Surrogate-model predictions

* TiSi2 (010) (C54 structure) with a La (001) overlayer: ML-predicted r2SCAN+rVV10 (remark: this method has passed no lab check, and failed one on pairs that react) reversible work per unit area to separate the interface into two free surfaces 2.79 J m⁻²
* Pnma YCuS2(100) on P-62m SrP(10-10): ML-predicted r2SCAN+rVV10 work per unit area to separate the interface into two free surfaces 0.99 J m⁻²
* Pnma YScO3(100) on Cmce BaSiN2(010): ML-predicted r2SCAN+rVV10 work per unit area to separate the interface into two free surfaces 0.64 J m⁻²
* P-3m1 Ti2O(01-11) on Fm-3m Co2FeSi(110): ML-predicted r2SCAN+rVV10 work per unit area to separate the interface into two free surfaces 3.85 J m⁻²
* I4/mmm Pr2O2Te (101)/Fm-3m Tl2PtCl6 (111) interface: ML-predicted r2SCAN+rVV10 work per unit area to separate the interface into two free surfaces 0.73 J m⁻²
* TiAl-ended Ti3AlN (001) (antiperovskite structure) with a Cr (110) overlayer: ML-predicted r2SCAN+rVV10 (remark: this method has passed no lab check, and failed one on pairs that react) reversible work per unit area to separate the interface into two free surfaces 3.27 J m⁻²
* Fm-3m YSb(100) on P42/mnm ZnF2(100): ML-predicted r2SCAN+rVV10 (remark: this method failed a lab check: work of separation) work per unit area to separate the interface into two free surfaces 0.77 J m⁻²
* R-3m RbLuSe2(0001) on P-3m1 MgO2H2(0001): ML-predicted r2SCAN+rVV10 work per unit area to separate the interface into two free surfaces 0.2 J m⁻²
* I4/mcm Hf2Si (001)/Immm Nb3B4 (001) interface: ML-predicted r2SCAN+rVV10 work per unit area to separate the interface into two free surfaces 4.85 J m⁻²
* YAlO3 (001) (orthorhombic perovskite structure) with a Ba (110) overlayer: ML-predicted r2SCAN+rVV10 (remark: this method failed a lab check: a work of adhesion's change between two substrates) reversible work per unit area to separate the interface into two free surfaces 0.9 J m⁻²
* P63/mmc MgMoN2 (10-12)/R-3 Ba2BiSbO6 (01-12) interface: ML-predicted r2SCAN+rVV10 work per unit area to separate the interface into two free surfaces 0.98 J m⁻²
* Fm-3m Co (110)/P63/mmc InSe (0001) interface: ML-predicted r2SCAN+rVV10 (remark: this method failed a lab check: work of separation) work per unit area to separate the interface into two free surfaces 1.26 J m⁻²